# A fitted model's guesses for real and hypothetical materials

Compound	Space group	Case	Method	Remark	Result
aluminum	Cmce	isolated Ta impurity	ML-r2SCAN+rVV10	-	heat of solution from its element -0.3 eV
a-Si₀.₂₉₈C₀.₇₀₂:H (6 at.% H, density 2.746 g/cm³)	-	-	ML-r2SCAN+rVV10	a learned potential made the glass	Young's modulus 271 GPa
AuMgY₄Zn₂	R3̄m	-	ML-DFT (r2SCAN)	-	bulk modulus 64 GPa
a-NbHfOx (Nb:Hf = 92:8)	-	-	ML-r2SCAN+rVV10	a learned potential made the glass	Young's modulus 68 GPa
a-Ge–S (13 at.% Ge and 87 at.% S)	-	-	ML-r2SCAN with HSE06's shift	a learned potential made the glass; this method failed a lab check	estimated Tauc gap 2.4 eV
C12H18	P-1	interstitial H	ML-DD-RSH-CAM	further charges may be stable	transition level above valence band (+1/0) 3.6 eV
(111) IrNiRh surface	P4/nmm	-	an ML model of the study of adsorption in HSE06+D4 (starting from r2SCAN+rVV10's structures)	-	adsorption energy of CO by HSE06+D4 -2.3 eV
B₁₃In₂	R3̄m	boron–indium anti-site defect pair, charge: 0	ML-DFT (r2SCAN)	-	energy to exchange two nearby atoms 4.3 eV
As₄Hf₂Mn₅	R3̄m	-	ML-DFT (r2SCAN)	-	plasma frequency 1.9 eV
BaZn	P63/mmc	-	ML-r2SCAN+rVV10	-	estimated band gap 0.0 eV
CdTa/a-HfO₂ stack, with 2 interfacial O atoms per nm²	-	-	ML-DFT (r2SCAN)	a learned potential made the glass; this method failed a lab check	effective work function 4.0 eV
AcGaIn	P6₃mc	indium–gallium anti-site defect pair, charge: 0	ML-DFT (r2SCAN)	-	energy to exchange two nearby atoms 0.2 eV
single-layer MoSi₂N₄ supported on NbN(100)	-	-	ML-r2SCAN+rVV10	-	unrelaxed work of separation 0.7 J/m²
GeHfO₆Zn₂	P1̄	-	ML-DFT (r2SCAN)	without LO-TO splitting	highest zone-center phonon frequency 797 cm-1
magnesium orthoborate	R3̄c	-	ML-r2SCANh	without LO-TO splitting	highest zone-center phonon frequency 1333 cm-1
SrF2	Fm-3m	temperature: 300	ML-DFT (r2SCAN)	-	mean lattice thermal conductivity with one isotope of each element at 300 K by the Boltzmann equation in r2SCAN 10 W/(m K)
Cu₂Mn₂NiSn₂W	P3̄m1	-	ML-DFT (r2SCAN)	-	bulk modulus 129 GPa
CdTe(110) [F4̄3m]/ZnGa₂O₄(110) [Fd3̄m] interface	-	-	ML-r2SCAN+rVV10 with HSE06 band edges	-	valence offset (film less substrate) 2.7 eV
BaBiHfNb₃O₁₃	P3̄1c	-	ML-HSE06, on the structure from r2SCAN	-	electronic permittivity 3.8
WO(SeO4)	P-1	-	ML-DFT (r2SCAN)	-	hole mass 1.7 m_e
(001) CuInTiZn surface	Pmmm	-	ML-DFT (r2SCAN)	-	surface energy 1.5 J/m2
a-HfPbOx (Hf:Pb = 76:24)	-	-	ML-DFT (r2SCAN)	a learned potential made the glass	static dielectric constant 21
C₄H₆ClLiO₆	P1̄	-	ML-DFT (r2SCAN)	-	mean lattice thermal conductivity with one isotope of each element at 300 K by the Boltzmann equation in r2SCAN 1.3 W/(m K)
Ag₂Lu₅Na₃O₁₀	R3̄m	-	ML-HSE06, on the structure from r2SCANh	-	electronic permittivity in HSE06 3.6